Surrogate-model predictions for known or invented materials

[ML-r2SCAN meta-GGA] monoclinic WGeC (P2_1/c): reflectance at 633 nm = 47.8 %
[ML-r2SCAN meta-GGA] CsAl(SeO3)2 (Pnma): estimated V(dE_g/dV) = 0.53 eV
[ML-r²SCAN + SOC] TcSbO2F8 (P21/c): spin splitting ΔCB = 0.0 meV
[ML-r2SCAN meta-GGA] Ca3CrGa16Rh20 (Cmmm): lowest Drude plasma frequency = 2.25 eV
[ML-r2SCAN meta-GGA] Ni2PdSb (P4/mmm): cohesive energy including spin-orbit coupling = 4.07 eV/atom
[ML-r2SCAN meta-GGA] orthorhombic Y5ZrRu6 (Immm): CIELAB lightness = 72.1
[ML-r2SCAN meta-GGA] rhombohedral Li4PaPu3S8 (R-3m): ρλ product along the best axis = 111 ×10⁻¹⁶ Ω m²
[ML-HSE06 hybrid DFT] PtSeO5 (P21/c): refractive index anisotropy (Δn) = 0.248
[ML-r²SCAN+rVV10] Fm-3m germanium telluride (110)/F-43m gallium antimonide (110) stack: interfacial dipole = 0.10 eV
[ML-r2SCAN meta-GGA] Rb3Hf(HF2)F6 (Amm2): centre of the most intense infrared absorption band = 1653 cm^-1
[ML-r2SCAN meta-GGA] K2HfF6 (P-3m1): me*[001] = 0.79 m_e
[ML-r2SCAN meta-GGA] tetragonal Y2RhSi2 (P4/mbm): wavelength at the reflectance minimum = 627 nm
[ML-r2SCAN meta-GGA] monoclinic Ba3Zn4Al2 (C2/m): average interband ε₂ between 800 and 2500 nm = 32.4
[ML-r2SCAN meta-GGA] tetragonal CaSrF4 (I4_1/amd), at 300 K: phonon thermal conductivity = 5.0 W/m-K
[ML-r2SCAN meta-GGA] tetragonal Sc2Ti3Ag2Pt (P4/mmm): Im(ε) at 633 nm = 19.6
[ML-r2SCAN meta-GGA] monoclinic SrPd2Ga2 (C2/m): CIELAB lightness = 83.6